Task: estimate the ML-r2SCAN+rVV10 with HSE06 band edges result for a Zn interstitial in triclinic Bi2S6O21 (space group P-1) (in the growth environment that most promotes this defect) (remark: further charges may be stable).
Answer: formation energy with Fermi level in mid gap 2.0 eV

Q: What does ML-r2SCAN+rVV10 with HSE06 band edges give for substitutional La on the Sr site in monoclinic Sr6SeS5 (space group C2/m) (in the growth environment that most promotes this defect) (remark: further charges may be stable)?
A: The formation energy with Fermi level in mid gap is -1.0 eV.

Task: estimate the ML-r2SCAN+rVV10 with HSE06 band edges result for a Mg interstitial in triclinic MgSiTeO5 (space group P-1) (in the growth environment that most promotes this defect) (remark: further charges may be stable).
Answer: formation energy with Fermi level in mid gap 3.5 eV

Q: What does ML-r2SCAN with HSE06 band edges give for Al vacancy in BiAl3(GaTe3)4 (space group R32) (in the growth that favours it most) (remark: further charges may be stable)?
A: The formation energy with Fermi level in mid gap is 1.0 eV.

Task: estimate the ML-r2SCAN with HSE06 band edges result for an Al interstitial in tetragonal RbClF (space group I4/mmm) (in the growth environment that most promotes this defect) (remark: further charges may be stable).
Answer: formation energy with Fermi level in mid gap 4.5 eV

Task: estimate the ML-r2SCAN with HSE06 band edges result for an O vacancy in ferroelectric Nb2Bi2SrO9 (in the growth environment that most promotes this defect) (remark: further charges may be stable).
Answer: formation energy with Fermi level in mid gap -0.3 eV

Task: estimate the ML-r2SCAN+rVV10 with HSE06 band edges result for Sb on Si's site in Be7ZnSi8Sb16 (space group I-42d) (in the growth that favours it most) (remark: further charges may be stable).
Answer: formation energy with Fermi level in mid gap 0.7 eV

Q: What does an ML model of the study of a defect (r2SCAN, against HSE06's band edges) give for substitutional P on the S site in triclinic C18H30N4S2 (space group P-1) (remark: further charges may be stable)?
A: The defect's formation energy in mid-gap, under the growth that favours it is 2.6 eV.

Q: What does ML-r2SCAN with HSE06 band edges give for substitutional P on the S site in monoclinic CuNdS2 (space group P21/c) (in the growth environment that most promotes this defect) (remark: further charges may be stable)?
A: The formation energy with Fermi level in mid gap is 1.0 eV.

Task: estimate the ML-r2SCAN with HSE06 band edges result for substitutional Se on the S site in orthorhombic Cu2AgPS4 (space group Pmn21) (in the growth environment that most promotes this defect) (remark: further charges may be stable).
Answer: formation energy with Fermi level in mid gap 0.0 eV

Task: estimate the ML-r2SCAN+rVV10 with HSE06 band edges result for a Rb interstitial in monoclinic SnRb5P3 (space group P21/c) (in the growth environment that most promotes this defect) (remark: further charges may be stable).
Answer: formation energy with Fermi level in mid gap 0.6 eV

Q: What does an ML model of the study of a defect (r2SCAN, against HSE06's band edges) give for a Na interstitial in cubic Li2Se (space group Fm-3m) (remark: further charges may be stable)?
A: The defect's formation energy in mid-gap, under the growth that favours it is 0.5 eV.

Q: What does ML-r2SCAN with HSE06 band edges give for a F interstitial in hexagonal BeO (space group P63mc) (in the growth environment that most promotes this defect) (remark: further charges may be stable)?
A: The formation energy with Fermi level in mid gap is 4.4 eV.

Task: estimate the ML-r2SCAN with HSE06 band edges result for Fe on Mg's site in Mg6SeS5 (space group C2/m) (in the growth that favours it most) (remark: further charges may be stable).
Answer: formation energy with Fermi level in mid gap 0.5 eV

Q: What does ML-r2SCAN+rVV10 with HSE06 band edges give for F on S's site in K2SiS3 (space group P-1) (in the growth that favours it most) (remark: further charges may be stable)?
A: The formation energy with Fermi level in mid gap is 1.2 eV.

Q: What does ML-r2SCAN with HSE06 band edges give for a S vacancy in orthorhombic Ag2SiS3 (space group Cmc21) (in the growth environment that most promotes this defect) (remark: further charges may be stable)?
A: The formation energy with Fermi level in mid gap is 1.3 eV.

Q: What does an ML model of the study of a defect (r2SCAN, against HSE06's band edges) give for substitutional Ge on the Si site in tetragonal SiS2 (space group I-42d) (remark: further charges may be stable)?
A: The defect's formation energy in mid-gap, under the growth that favours it is 0.1 eV.

Task: estimate the ML-r2SCAN+rVV10 with HSE06 band edges result for substitutional Cl on the S site in cubic NbAg3S4 (space group P-43m) (in the growth environment that most promotes this defect) (remark: further charges may be stable).
Answer: formation energy with Fermi level in mid gap 1.7 eV

Q: What does ML-r2SCAN with HSE06 band edges give for substitutional S on the O site in triclinic ZrTiCa2Si2O10 (space group P-1) (in the growth environment that most promotes this defect) (remark: further charges may be stable)?
A: The formation energy with Fermi level in mid gap is 1.4 eV.

Task: estimate the ML-r2SCAN+rVV10 with HSE06 band edges result for a Ga vacancy in monoclinic Ga2K3As3 (space group P21/m) (in the growth environment that most promotes this defect) (remark: further charges may be stable).
Answer: formation energy with Fermi level in mid gap 1.2 eV

Q: What does ML-r2SCAN+rVV10 with HSE06 band edges give for substitutional Mn on the Ga site in monoclinic Ga2SiN3 (space group Cm) (in the growth environment that most promotes this defect) (remark: further charges may be stable)?
A: The formation energy with Fermi level in mid gap is 1.0 eV.

Q: What does ML-r2SCAN with HSE06 band edges give for interstitial Bi in SrBi2Ta2O9 (space group I4/mmm) (in the growth that favours it most) (remark: further charges may be stable)?
A: The formation energy with Fermi level in mid gap is 1.7 eV.

Q: What does ML-r2SCAN with HSE06 band edges give for Mo on As's site in TiAs2O7 (space group C2/c) (in the growth that favours it most) (remark: further charges may be stable)?
A: The formation energy with Fermi level in mid gap is -0.3 eV.

Q: What does an ML model of the study of a defect (r2SCAN, against HSE06's band edges, with one trapped carrier's self-interaction removed) give for a H interstitial in trigonal Cd9Zn3Se3SO8 (space group P3) (remark: further charges may be stable)?
A: The defect's formation energy in mid-gap, under the growth that favours it is -0.2 eV.

Q: What does ML-r2SCAN with HSE06 band edges give for I on Te's site in FeTe2 (space group Pnnm) (in the growth that favours it most) (remark: further charges may be stable)?
A: The formation energy with Fermi level in mid gap is 2.2 eV.

Q: What does an ML model of the study of a defect (r2SCAN+rVV10, against HSE06's band edges, with one trapped carrier's self-interaction removed) give for substitutional Fe on the Cd site in cubic BeCd3Se4 (space group P-43m) (remark: further charges may be stable)?
A: The defect's formation energy in mid-gap, under the growth that favours it is 0.2 eV.

Task: estimate the ML-r2SCAN with HSE06 band edges result for Be vacancy in MgBeGaSe3 (space group Cm) (in the growth that favours it most) (remark: further charges may be stable).
Answer: formation energy with Fermi level in mid gap 0.5 eV

Task: estimate the ML model of the study of a defect (r2SCAN+rVV10, against HSE06's band edges) result for a Cu interstitial in cubic GaIn7N8 (space group F-43m) (remark: further charges may be stable).
Answer: defect's formation energy in mid-gap, under the growth that favours it 1.1 eV

Q: What does ML-r2SCAN+rVV10 with HSE06 band edges give for Mg on Ho's site in CsHoCdTe3 (space group Cmcm) (in the growth that favours it most) (remark: further charges may be stable)?
A: The formation energy with Fermi level in mid gap is -0.1 eV.

Task: estimate the ML model of the study of a defect (r2SCAN, against HSE06's band edges) result for Te on Bi's site in Bi14O20(SO4) (space group Cm) (remark: further charges may be stable).
Answer: defect's formation energy in mid-gap, under the growth that favours it 0.1 eV

Task: estimate the ML-r2SCAN+rVV10 with HSE06 band edges result for substitutional S on the Se site in triclinic TeSe (space group P1) (in the growth environment that most promotes this defect) (remark: further charges may be stable).
Answer: formation energy with Fermi level in mid gap 0.1 eV

Task: estimate the ML-r2SCAN with HSE06 band edges result for Al on Si's site in MgSiP2 (space group Pna21) (in the growth that favours it most) (remark: further charges may be stable).
Answer: formation energy with Fermi level in mid gap 0.4 eV